However they are worded, all statements below give machine-learned estimates of the named method's results, not calculations or measurements. Some random noise has been added.

The short answer is that the ML-HSE06 hybrid DFT binding energy (positive if they attract) (between neutral defects) for the S_{O}–Sb_{O} center in baddeleyite (zirconium(IV) oxide) is -0.1 eV.
The entry for the Cu<sub>Zr</sub>–Ta<sub>Hf</sub> pair in monoclinic ordered Hf<sub>0.5</sub>Zr<sub>0.5</sub>O<sub>2</sub> (Pc, no. 7, an ordered alloy) records the ML-HSE06 hybrid DFT pairing energy (positive if bound) for neutral defects as 3.8 eV.
When La on Si's site next to Sn on Si's site in 4H-SiC (P63mc) is treated with ML-HSE06 hybrid DFT, the Eb for neutral pair from neutral constituents (positive means attraction) is -0.1 eV.
If ML-HSE06 hybrid DFT is used for Agᵢ-Crᵢ in cassiterite (SnO₂), the resulting pairing energy (positive means attraction) for neutral defects is 0.97 eV.
[ML-HSE06 hybrid DFT] The pair binding energy (neutral defects, positive = bound) for the B$_{\mathrm{i}}$–Sc$_{\mathrm{Si}}$ complex in ZrSiO$_{4}$ (No. 141) is about 6.9 eV.
For a pair made of an interstitial zirconium atom and cadmium at the hafnium position in m-hafnium oxide, the pairing energy for neutral pair from neutral constituents (energy released on pairing) expected from ML-HSE06 hybrid DFT is 7.1 eV.
As for the Pt adatom adjacent to Sb on the Se sublattice in ML MoSe2 (remark: all defects neutral), the defect-pair binding energy with ML-HSE06 hybrid DFT comes out at 1.8 eV.
